Machine-learning estimates, not calculations

Compound, Space group, System, Method, Remark, Result
argutite (GeO2), -, V_Ge defect immediately neighbouring Na at a site normally held by Ge, surrogate HSE06, -, binding energy (positive if they attract) (Na_Ge(0) + v_Ge(0) → Na_Ge–v_Ge(0)) 2.55 eV
sapphire (Al2O3), -, V_Al vacancy paired with a Ni interstitial, ML-predicted HSE06, shallow levels aren't counted, ε(+2/+1) − E_V 0.96 eV
silicon, -, 1NN complex of Se occupying one Si site with interstitial K, surrogate HSE06, shallow levels aren't counted, +1/0 charge-state transition energy above the VBM 1.11 eV
HfO2, P21/c, "Cr interstitial carrying total charge +2, monoclinic", estimated HSE06, -, energy barrier for diffusion (excluding formation) 2.95 eV
wurtzite GaN, P63mc, Li at an interstitial site immediately neighbouring substitutional Sn on the Ga site, ML-HSE06, shallow levels aren't counted, thermodynamic charge transition level (+2/0) from the valence band 3.04 eV
HfSiO4, I41/amd, F atom occupying an O site paired with a Sc_Si substitution, surrogate HSE06, -, binding energy (Fermi level at the valence band's top) 0.44 eV
α-quartz SiO2, -, O_i defect and the Te-on-O substitution on neighbouring sites, ML-predicted HSE06, shallow levels aren't counted, +2/+1 thermodynamic level below the CBM 6.89 eV
bulk 2H-MoS2, -, tungsten replacing a molybdenum atom beside tantalum substituting for molybdenum, ML-estimated HSE06, -, neutral-state association energy -0.13 eV
wurtzite AlN, -, substitutional P on the Al sublattice beside substitutional Fe on the Al sublattice, surrogate HSE06, -, binding energy (positive if they attract) (Fermi level at the valence band's top) -0.37 eV
ZrSiO4, -, "diffusing Al interstitials carrying total charge +1, zircon-type", ML-estimated r2SCAN, -, kinetic barrier to long-range diffusion 1.27 eV
rutile SnO2, P42/mnm, nearest-neighbour pair of a vacancy left by a missing O atom and an extra Cu atom between lattice sites, ML-predicted HSE06, shallow levels aren't counted, +4/+3 charge-state transition energy above the VBM 0.68 eV
InGaZnO4, P2/m, "vacancy of O next to interstitial Zn, an ordered alloy", ML-HSE06, -, complex binding energy with E_F at the conduction band's bottom 1.24 eV
4H-SiC, -, Cl on C's site next to O on C's site, ML-predicted HSE06, -, pair binding energy at total charge +3 0.76 eV
wurtzite BeO, -, +4 state of interstitially diffusing Hf, ML-estimated r2SCAN, -, diffusion barrier 2.71 eV
bixbyite In2O3, Ia-3, Li on In's site next to Mg on In's site, ML-estimated HSE06, -, binding energy of the pair in charge state +1 1.16 eV
zinc-blende BAs, -, Ba_int in the +2 charge state, surrogate HSE06, -, diffusion barrier 1.89 eV
bulk hexagonal BN, -, I_N substitutional defect directly beside the Sc-on-B substitution, estimated HSE06, shallow levels aren't counted, "+1/0 level, VBM-referenced 4.3 eV"
YF3, Pnma, "0 state of Pt interstitial, orthorhombic", ML-HSE06, -, migration barrier 1.15 eV
hexagonal La2O3, P-3m1, nearest-neighbor pair of Hf in place of one La atom and Be substituting for La, ML-HSE06, shallow levels aren't counted, ε(+2/0) above the valence band maximum 1.01 eV
bixbyite Sc2O3, -, Hf on the Sc site next to a Sr atom occupying a Sc site, ML-HSE06, shallow levels aren't counted, -1/-2 thermodynamic level (from VBM) 5.44 eV
fluorite CaF2, -, extra H atom between lattice sites and Zr occupying one Ca site on neighbouring sites, ML-predicted HSE06, -, neutral binding energy 3.38 eV
β-Si3N4, -, nearest-neighbor pair of a Li interstitial and Zr replacing a Si atom, estimated HSE06, shallow levels aren't counted, ε(-1/-2) − E_V 5.5 eV
Cu2O, Pn-3m, complex of a single Te atom replacing O and interstitial H at nearest-neighbour separation, ML-estimated HSE06, -, binding energy (positive if they attract) (Fermi level at the valence band's top) 0.27 eV
LiTaO3, R3c, "Mn atom at an interstitial site in the +2 charge state, rhombohedral", ML-r2SCAN, -, migration enthalpy 1.36 eV
InP, -, "mobile interstitial Mo in the +1 charge state, zinc-blende", ML-estimated r2SCAN, -, migration enthalpy 0.98 eV
monoclinic Ga2O3, -, complex of substitutional Si on the Ga sublattice and Si at a Ga site, ML-predicted HSE06, -, pair binding energy for a Fermi level at the conduction band's bottom -0.3 eV
bulk 2H-WS2, -, complex of Ca in place of one W atom and a vacancy on the W site, ML-estimated HSE06, -, binding energy in the neutral charge state 2.49 eV
monoclinic ZrO2, P21/c, single Li atom replacing Zr and substitutional Y on the Zr site side by side, ML-predicted HSE06, -, complex binding energy with E_F at mid-gap -0.39 eV
zinc-blende SiGe, F-43m, "interstitial Fe next to interstitial vanadium (V, which isn't a vacancy), an ordered alloy", surrogate DFT-HSE06, -, binding energy (positive if they attract) (Fe_i(0) + vanadium_i(+1) → Fe_i–vanadium_i(+1)) 0.55 eV
2H-WSe2, P63/mmc, C on Se's site next to Hf on W's site, surrogate HSE06, -, energy gain upon C_Se(0) + Hf_W(0) → C_Se–Hf_W(0) 0.49 eV
rock-salt MgO, -, +1 state of Na in interstitial configuration, ML-r2SCAN, -, migration barrier 1.06 eV
YOF, R-3m, "Cr_i carrying total charge +3, rhombohedral", surrogate r2SCAN, -, migration barrier 2.36 eV